Properties predicted by machine learning for materials that may not exist (not simulated directly):

MoNbZr (#107) / ML-r2SCAN / energy of formation 0.01 eV/atom
Sr3TeO6 (#148) / ML-r2SCAN / hole mass 5.1 m_e
Ca2NdAlO5 (P21/c), (10-1) surface, from the bulk band edges / ML-r2SCAN (remark: 4f levels left out) / ionization energy 5.34 eV
Ag8Ba2Te3Se3 (#63) / ML-r²SCAN+rVV10 (remark: without LO-TO splitting) / top optical phonon 181 cm-1
Ga2AsP(100) [zincblende (110)]/HfSe2(0001) stack / ML-r²SCAN+rVV10 with HSE06 band edges / valence offset (film less substrate) 0.52 eV
amorphous BeZrO3 on monolayer MoS2 / ML-r²SCAN with hybrid band edges (remark: a learned potential made the glass; this method failed a lab check) / electron barrier 2.44 eV
Na2MnSnS4 (P2/m) / ML-r²SCAN+rVV10 / plasma frequency 1.03 eV
Mo2Ti7Zr7N16 (#12) / ML-r2SCAN / shear modulus 164 GPa